Estimates for ideal, clean interfaces

Ag (100) (Fm$\bar{3}$m)/Ni$_3$Si (111) (Pm$\bar{3}$m); estimated r2SCAN+rVV10; ideal work of separation (W$_{sep}$) 2.67 J m⁻²